ML-DFT (r2SCAN) predicts that Ca2TiAsN4 (space group #31) (temp. 300 K) has a lattice thermal conductivity κl in the absence of isotopic disorder of 8 W/(m·K).
ML-DFT (r2SCAN) gives CrRh4CuAl2 intermetallic (space group #123) a predicted E_gap of 0.0 eV.
ML-DFT (r2SCAN) gives a dilute Ga solute in Ta (space group Im-3m) a ΔH_sol (elemental solute reference) of -0.4 eV.
ML-DFT (r2SCAN) predicts that a Ga contact to H-terminated diamond (111) has an interfacial energy per unit area (γ_int) of -0.4 J/m².